A fitted model's guesses for known or invented materials (not simulated directly).

crystal, symmetry, theory, density of states at the Fermi energy [per eV per atom]
NSn2Tb, P-1, ML-r2SCAN meta-GGA, 0.21